Calculated results with some random noise added

{"formula": "HfSiO4", "case": "In_int in the +1 charge state, zircon-type", "xc": "approximate HSE06", "rate-limiting migration barrier (along [0 0 1]) [eV]": 0.05}
{"formula": "ZnO", "sg": "P63mc", "case": "Pt migration by the interstitial mechanism, wurtzite, charge 0", "xc": "approximate HSE06", "long-range migration barrier (within the (0 0 1) plane) [eV]": 1.32}
{"formula": "Pt", "case": "Si substituting Pt and migrating via a Pt vacancy, fcc", "xc": "approximate r2SCAN", "remark": "The final single points moved r2SCAN's barrier by -0.10 eV, so it depends on the k-points, or on which electronic state a run finds", "hopping barrier for long-range diffusion (in all three dimensions) [eV]": 0.47}
{"formula": "LiTaO3", "case": "Cl atom at an interstitial site with charge +1, rhombohedral", "xc": "approximate HSE06", "long-range migration barrier (in all three dimensions) [eV]": 0.85}